Estimated by a model fitted to DFT

HfO$_2$ in No. 29, La–vacancy complex (La$_{Hf}$–V$_{Hf}$) by ML-predicted HSE06 (remark: shallow levels aren't counted) => trap level E$_t$ − E$_v$ (2-/3-) 1.99 eV
tetragonal SrTiO3 in I4/mcm, Fe on Sr's site next to Fe on Ti's site by ML-predicted HSE06 (remark: shallow levels aren't counted) => trap level E$_t$ − E$_v$ (2-/3-) 3.22 eV
zinc-blende InP, B–Mo complex (B$_{In}$–Mo$_{In}$) by ML-HSE06 (remark: shallow levels aren't counted) => trap level E$_t$ − E$_v$ (+/0) 1.13 eV
4H-SiC, N–S complex (N$_{Si}$–S$_{Si}$) by ML-predicted HSE06 (remark: shallow levels aren't counted) => trap level E$_t$ − E$_v$ (2+/+) 0.98 eV
B1 MgO, Ag–F complex (Ag$_{Mg}$–F$_{i}$) by ML-predicted HSE06 (remark: shallow levels aren't counted) => trap level E$_t$ − E$_v$ (0/-) 1.54 eV
zinc-blende GaP in No. 216, Na–Zr complex (Na$_{Ga}$–Zr$_{Ga}$) by ML-estimated HSE06 (remark: shallow levels aren't counted) => trap level E$_t$ − E$_v$ (0/-) 0.28 eV
InGaZnO$_4$ in No. 10, La–vacancy complex (La$_{Ga}$–V$_{In}$), alloy with ordered site occupancy by ML-HSE06 (remark: shallow levels aren't counted) => trap level E$_t$ − E$_v$ (0/-) 1.47 eV
alpha-quartz GeO$_2$, Mg–Co complex (Mg$_{Ge}$–Co$_{i}$) by ML-estimated HSE06 (remark: shallow levels aren't counted) => trap level E$_t$ − E$_v$ (2+/+) 1 eV
rhombohedral LaAlO3 in R-3c, I on O's site next to Sc on Al's site by ML-estimated HSE06 (remark: shallow levels aren't counted) => trap level E$_t$ − E$_v$ (3+/+) 0.72 eV
sphalerite (ZnS), Lu–Mn complex (Lu$_{Zn}$–Mn$_{i}$) by ML-estimated HSE06 (remark: shallow levels aren't counted) => trap level E$_t$ − E$_v$ (+/0) 2.68 eV
hexagonal BN, Ge–Si complex (Ge$_{B}$–Si$_{N}$) by estimated HSE06 (remark: shallow levels aren't counted) => trap level E$_t$ − E$_v$ (+/0) 1.8 eV
quartz (SiO$_2$) in No. 154, P–H complex (P$_{Si}$–H$_{i}$) by estimated HSE06 (remark: shallow levels aren't counted) => trap level E$_t$ − E$_v$ (0/2-) 7.21 eV
HfSiO$_4$ in No. 141, W–vacancy complex (W$_{Si}$–V$_{Si}$) by ML-estimated HSE06 (remark: shallow levels aren't counted) => trap level E$_t$ − E$_v$ (2+/+) 1.37 eV
zinc-blende GaAs, O–Li complex (O$_{As}$–Li$_{i}$) by ML-estimated HSE06 (remark: shallow levels aren't counted) => trap level E$_t$ − E$_v$ (2+/0) 0.46 eV
theta-Al$_2$O$_3$, interstitial Co atom paired with an interstitial vanadium atom by ML-estimated HSE06 (remark: shallow levels aren't counted) => trap level E$_t$ − E$_v$ (4+/3+) 1.89 eV
2H-WSe$_2$, Cl–Be complex (Cl$_{Se}$–Be$_{i}$) by ML-estimated HSE06 (remark: shallow levels aren't counted) => trap level E$_t$ − E$_v$ (2+/+) 0.51 eV